Estimated by a model fitted to DFT

We ran ML-r2SCAN+rVV10 on Pnnm In4Te3(010) on Fm-3m SrS(100) and found that its work of separation W$_{sep}$ is 0.26 J/m².
We ran ML-r2SCAN+rVV10 on Y$_{3}$TaO$_{7}$(110) (C222$_{1}$) with a PbSe(111) (Fm$\bar{3}$m) overlayer and found that its work of separation W$_{sep}$ is 0.47 J/m².
We ran ML-r2SCAN+rVV10 on Zr$_{2}$Si(001) (I4/mcm) with a SrNb$_{4}$O$_{6}$(001) (P4/mmm) overlayer and found that its work of separation W$_{sep}$ is 2.65 J/m².
When NbAu$_{2}$(10$\bar{1}$0) (P6/mmm) with a ZrMo$_{2}$(110) (Fd$\bar{3}$m) overlayer is calculated with ML-r2SCAN+rVV10, the work of separation W$_{sep}$ is 4.81 J/m².
When ZnGa$_{2}$O$_{4}$(111) (Fd$\bar{3}$m) with a Ti$_{3}$InN(111) (Pm$\bar{3}$m) overlayer is calculated with ML-r2SCAN+rVV10 (remark: this method failed a lab check: work of separation), the work of separation W$_{sep}$ is 3.35 J/m².
When ThP(100) (Fm$\bar{3}$m) with a Pd$_{13}$Te$_{3}$(100) (Fd$\bar{3}$m) overlayer is calculated with ML-r2SCAN+rVV10, the work of separation W$_{sep}$ is 2.78 J/m².
We ran ML-r2SCAN+rVV10 on Pm-3m FeCo(110) on P63/mmc ScTe(10-10) and found that its work of separation W$_{sep}$ is 1.44 J/m².
When PtGe(001) (Pnma) with a ZrSi$_{2}$(010) (Cmcm) overlayer is calculated with ML-r2SCAN+rVV10, the work of separation W$_{sep}$ is 2.87 J/m².
When Sn(100) (I4$_{1}$/amd) with a Cu(110) (Fm$\bar{3}$m) overlayer is calculated with ML-r2SCAN+rVV10, the work of separation W$_{sep}$ is 2.25 J/m².
We ran ML-r2SCAN+rVV10 on I4/mmm MoSi2(101) on C2/c LaNbO4(110) (remark: this method failed a lab check: work of separation) and found that its work of separation W$_{sep}$ is 0.87 J/m².
We ran ML-r2SCAN+rVV10 on Hf$_{5}$Te$_{4}$(110) (I4/m) with a LaRh$_{2}$(110) (Fd$\bar{3}$m) overlayer and found that its work of separation W$_{sep}$ is 2.53 J/m².
We ran ML-r2SCAN+rVV10 on Sr$_{3}$SiO(100) (Pnma) with an AlF$_{3}$(10$\bar{1}$4) (R$\bar{3}$c) overlayer and found that its work of separation W$_{sep}$ is 0.83 J/m².
We ran ML-r2SCAN+rVV10 on Y$_{4}$C$_{5}$(110) (Pbam) with a TiSi$_{2}$(001) (Cmcm) overlayer and found that its work of separation W$_{sep}$ is 2.29 J/m².
We ran ML-r2SCAN+rVV10 on FeAl$_{3}$Si$_{2}$(110) (Pbcn) with a ScB$_{2}$(10$\bar{1}$1) (P6/mmm) overlayer and found that its work of separation W$_{sep}$ is 2.94 J/m².
When GdTaO$_{4}$(11$\bar{1}$) (P2/c) with a Sr$_{4}$P$_{2}$O(001) (I4/mmm) overlayer is calculated with ML-r2SCAN+rVV10, the work of separation W$_{sep}$ is 0.78 J/m².
We ran ML-r2SCAN+rVV10 on ZnTe(100) (F$\bar{4}$3m) with a Ti$_{6}$O(0001) (P$\bar{3}$1c) overlayer (remark: this method failed a lab check: work of separation) and found that its work of separation W$_{sep}$ is 2.12 J/m².